1. amorphous As oxynitride with 17% N: an ML model of a learned potential mass density ρ_m 3.87 g/cm³
2. melt-quenched amorphous As–Se (36 at.% As and 64 at.% Se): an ML model of a learned potential mass density ρ_m 4.23 g/cm³
3. amorphous Sb24Si32Te44: an ML model of a learned potential mass density ρ_m 4.85 g/cm³
4. melt-quenched amorphous silicon scandium yttrium oxide (Sc/(Si+Sc+Y) = 0.09, Y/(Si+Sc+Y) = 0.03): an ML model of a learned potential mass density ρ_m 2.34 g/cm³
5. melt-quenched amorphous Ge–As–Te (8 at.% Ge, 5 at.% As and 87 at.% Te): an ML model of a learned potential mass density ρ_m 5.63 g/cm³
6. amorphous Si48Ta41O11 oxynitride with 40% N: an ML model of a learned potential mass density ρ_m 5.13 g/cm³
7. amorphous Ge37Se55Te8: an ML model of a learned potential mass density ρ_m 4.36 g/cm³
8. amorphous Si57Al43 oxynitride with 24% N: an ML model of a learned potential mass density ρ_m 2.68 g/cm³
9. amorphous Al63Si21Ta16 oxide: an ML model of a learned potential mass density ρ_m 3.70 g/cm³
10. amorphous As46Al44Y10 oxynitride with 22% N: an ML model of a learned potential mass density ρ_m 3.87 g/cm³
11. melt-quenched amorphous Si–Sb–Se (15 at.% Si, 4 at.% Sb and 81 at.% Se): an ML model of a learned potential mass density ρ_m 3.77 g/cm³
12. melt-quenched amorphous Si-Sr-O-N (cation ratio Si:Sr = 72:28, N/(N+O) = 0.23): an ML model of a learned potential mass density ρ_m 3.14 g/cm³
13. melt-quenched amorphous TiAlSiOx (Ti:Al:Si = 56:37:7): an ML model of a learned potential mass density ρ_m 3.73 g/cm³
14. melt-quenched amorphous MgAlSiTiOx (Mg:Al:Si:Ti = 36:32:25:7): an ML model of a learned potential mass density ρ_m 2.78 g/cm³
15. amorphous Ta60Si40 oxide: an ML model of a learned potential mass density ρ_m 4.92 g/cm³
16. melt-quenched amorphous Ge–Sb–Te (34 at.% Ge, 13 at.% Sb and 53 at.% Te): an ML model of a learned potential mass density ρ_m 5.68 g/cm³
17. amorphous Al56Si30Sr14 oxide: an ML model of a learned potential mass density ρ_m 2.91 g/cm³
18. melt-quenched amorphous Ga–Ge–Sb–S (7 at.% Ga, 28 at.% Ge, 13 at.% Sb and 52 at.% S): an ML model of a learned potential mass density ρ_m 3.75 g/cm³
19. melt-quenched amorphous Ge–As–Sb–Se (32 at.% Ge, 9 at.% As, 8 at.% Sb and 51 at.% Se): an ML model of a learned potential mass density ρ_m 4.63 g/cm³
20. amorphous Sb63Ta29Al8 oxynitride with 35% N: an ML model of a learned potential mass density ρ_m 5.88 g/cm³
21. melt-quenched amorphous Ga–Si–Se–S (8 at.% Ga, 5 at.% Si, 24 at.% Se and 63 at.% S): an ML model of a learned potential mass density ρ_m 2.67 g/cm³
22. melt-quenched amorphous SrSiTiOx (Sr:Si:Ti = 62:28:10): an ML model of a learned potential mass density ρ_m 3.96 g/cm³
23. melt-quenched amorphous Al–Ge–Se (11 at.% Al, 40 at.% Ge and 49 at.% Se): an ML model of a learned potential mass density ρ_m 4.47 g/cm³
24. amorphous Si85Sc10La5 oxynitride with 27% N: an ML model of a learned potential mass density ρ_m 2.85 g/cm³
25. melt-quenched amorphous Si–Se–S (32 at.% Si, 49 at.% Se and 19 at.% S): an ML model of a learned potential mass density ρ_m 2.67 g/cm³
26. amorphous Al54Sb28Sc18 oxide: an ML model of a learned potential mass density ρ_m 3.78 g/cm³
27. melt-quenched amorphous SiTaYOx (Si:Ta:Y = 56:22:22): an ML model of a learned potential mass density ρ_m 4.07 g/cm³
28. melt-quenched amorphous Ge–Si–Sb–Te–Se (26 at.% Ge, 6 at.% Si, 8 at.% Sb, 53 at.% Te and 7 at.% Se): an ML model of a learned potential mass density ρ_m 5.15 g/cm³
29. melt-quenched amorphous Si-Y-Ti-O-N (cation ratio Si:Y:Ti = 66:26:8, N/(N+O) = 0.1): an ML model of a learned potential mass density ρ_m 3.19 g/cm³
30. melt-quenched amorphous Si-Al-O-N (cation ratio Si:Al = 52:48, N/(N+O) = 0.24): an ML model of a learned potential mass density ρ_m 2.72 g/cm³
31. melt-quenched amorphous SiScAlOx (Si:Sc:Al = 56:35:9): an ML model of a learned potential mass density ρ_m 2.73 g/cm³
32. amorphous Si59La25Al16 oxide: an ML model of a learned potential mass density ρ_m 3.42 g/cm³